| compound | space group | system | functional | remark | result |
|---|---|---|---|---|---|
| amorphous Ge29Se60S11 | - | - | ML-r2SCAN+D3 | a learned potential made the glass | formation energy -0.17 eV/atom |
| RaAgP | P6_3/mmc | at T = 300 K | ML-r2SCAN+rVV10 | - | isotopically pure lattice thermal conductivity 3.8 W/(m K) |
| Rb2U2S5 | Cmce | (201) surface, from the bulk band edges | ML-r2SCAN+rVV10 | - | ionization potential 4.06 eV |
| single-layer InSe supported on In(001) | - | - | ML-r2SCAN+rVV10 | - | unrelaxed work of separation 0.32 J/m² |
| CuYSc2Te4 | I4/mmm | - | ML-r2SCAN+rVV10 | - | bulk modulus 63 GPa |
| ZrTiWS7 | Pmma | (011) facet | ML-r2SCAN+rVV10 | - | surface energy 0.27 J/m² |
| Ac3Bi2Ga3O12 | P3 | - | ML-DD-r2SCANH with spin-orbit coupling | - | predicted band gap 4.37 eV |
| Ag8GaAl7O16 | P1 | Dy on Ag's site | ML-DD-RSH-CAM | further charges may be stable; 4f levels left out | transition level above valence band (0/-1) 3.78 eV |